tetragonal Ba2La3Al2Ga5Cu3 (P4/n, #85), (0 0 1)-oriented surface by ML-RPBE -> H adsorption energy (RPBE) -0.26 eV
ZrGa/AlGaN2(10-10) interface by ML-r2SCAN with HSE06 band edges (remark: this method failed a lab check) -> barrier height Φ_Bn 1.69 eV
monoclinic Ca2MgAl2As4 (C2/m, #12), (1 0 0)-oriented surface, from the bulk band edges by ML-HSE06 hybrid DFT -> E_vac − E_VBM 4.41 eV
monoclinic Ba8AlZn3Pt8 (C2/m, #12) by ML-r2SCAN meta-GGA -> formation energy -0.77 eV atom⁻¹
orthorhombic Cu4La2O (Amm2, #38) by ML-r2SCAN+rVV10 -> formation energy -0.90 eV atom⁻¹
monolayer GaTe on ZrSiS by ML-r2SCAN+rVV10 with HSE06 band edges (remark: this method failed a lab check) -> barrier height Φ_Bn 1.21 eV
hexagonal Mg(10-10) contact to trigonal BaMg2P2(10-11), fit 2 by ML-r2SCAN+rVV10 with HSE06 band edges (remark: this method failed a lab check) -> barrier height Φ_Bn 0.28 eV
YCo/ZnO(0001) interface by ML-r2SCAN meta-GGA -> areal energy density of the interface -4.39 J/m²
face-centered cubic Pt, Mo at infinite dilution by ML-r2SCAN meta-GGA -> dissolution energy from the elemental solute -1.81 eV
glassy antimony-phosphorus-selenium-sulfur (17 at.% Sb, 22 at.% P, 34 at.% Se and 27 at.% S) by ML-r2SCAN+D3 (remark: a learned potential made the glass) -> estimated bandgap without tail states 1.73 eV
monoclinic C12H7Br2O7Cr (Cc, #9) by ML-HSE06 hybrid DFT -> estimated E_g 3.66 eV
Rb3K2NpO6 (C2/m) by ML-HSE06 hybrid DFT -> electronic part of the relative permittivity (ε_el) 3.00
CaSnO3/Ba0.5Sr0.5Zr0.5Ge0.5O3 heterojunction, coherently strained to (001)-oriented SrTiO3 by an ML model of a dielectric-dependent hybrid with spin–orbit coupling (remark: this method failed a lab check) -> valence band step from Ba0.5Sr0.5Zr0.5Ge0.5O3 to CaSnO3 -0.41 eV
β-Lu2Si2O7(110)/hexagonal MoTe2(0001) junction, fit 2 by ML-r2SCAN+rVV10 (remark: this method failed a lab check) -> work of separation W_sep 0.38 J/m²
tungsten containing dissolved chromium at 600 kelvin by ML-r2SCAN meta-GGA -> grain boundary segregation free energy -0.62 eV
monoclinic ZnAs2 (P2_1/c, #14), missing As atom (v_As) by ML-DD-RSH-CAM (remark: further charges may be stable) -> donor level (+1/0) above E_v 0.43 eV
monoclinic AlIn3Te6 (C2/m, #12) by ML-r2SCAN+rVV10 -> direction-averaged phonon thermal conductivity of the isotopically pure crystal at 300 K from the Boltzmann transport equation with r2SCAN 0.87 W/(m·K)
Hf2Pd/GaP(001) interface by ML-r2SCAN meta-GGA -> areal energy density of the interface 0.02 J/m²
MgWO4 (C2/m) by ML-r2SCAN meta-GGA -> m_h* 6.2 m0
orthorhombic NaBiS2O9 (Pnma, #62) by ML-r2SCAN+rVV10 -> electron band mass 2.14 m0
monoclinic MnGa2F8 (C2/m, #12) by ML-r2SCAN+U+rVV10 -> m_h* 12.4 m0
amorphous Cu59Zr26Y11Hf4 oxynitride with 46% N by ML-r2SCAN+rVV10 (remark: a learned potential made the glass) -> formation energy -1.72 eV atom⁻¹
hexagonal DyY2Zn3Pd6 (P-6m2, #187) by ML-r2SCAN meta-GGA -> bulk elastic modulus 114 GPa
interface between Ir(001) and Li3PO4(110) by ML-r2SCAN+rVV10 with HSE06 band edges -> barrier height Φ_Bn 4.92 eV